Machine-learning estimates, not calculations

Q: What does ML-r2SCAN+rVV10 give for Pbca ZnSb(100) on Pnma SrCaGe(001)?
A: The work of separation is 1.05 J/m².